Learned estimates of DFT results for known or invented materials (not simulated directly).

We ran ML-r2SCAN+rVV10 on UCuCsS3 (Cmcm) and found that its V/N is 25.9 Å³ per atom.
We ran ML-r2SCAN+rVV10 on K2TiTe3 (C2/m) and found that its predicted hydrostatic deformation potential of the gap (dE_g/dlnV) is 0.87 eV.
When Al2NbO5 (C2) is calculated with ML-r2SCAN meta-GGA, the magnetic moment per atom is 0.000 μB per atom.
When a neutral Ru vacancy (V(Ru)) in Ru3As2 (I4/m) is calculated with ML-r2SCAN meta-GGA, the total magnetic moment difference (cell with one vacancy minus perfect cell) is 0.001 μ_B.
We ran ML-DD-r2SCANH with spin-orbit coupling on Zn2MgTh2Hf2SrN8 (P-1) and found that its difference between the lowest direct and fundamental band gaps (E_dir − E_g) in DD-r2SCANH is 0.131 eV.
When CaHf2N3 (C2/m) is calculated with ML-r2SCAN meta-GGA, the absorptive part of the interband relative permittivity at 0.75 eV is 2.83.
When Ta2RuCa6 (P-62m) is calculated with ML-r2SCAN meta-GGA, the Pugh's ratio B/G is 2.04.
We ran ML-r2SCAN+U shifted to the HSE06 gap on FeOF (iron oxyfluoride) (P4_12_12) and found that its refractive index perpendicular to the c axis at 589 nm is 2.04.
When Zr4RuRh (Cmmm) is calculated with ML-r2SCAN meta-GGA, the single-crystal elastic constant C44 is 64.6 GPa.
We ran ML-r2SCAN+rVV10 on the C49 ZrSi2(010)/cubic HfN(100) interface and found that its work function difference (ZrSi2 minus HfN) is 2.75 eV.
We ran ML-r2SCAN shifted to the HSE06 gap on Rb3As5O9 (P31m) and found that its index of refraction n for 589 nm light is 1.78.
We ran ML-r2SCAN meta-GGA on Ga2Fe2Ca2Y2CN (C2/m) and found that its net magnetization is 0.004 T.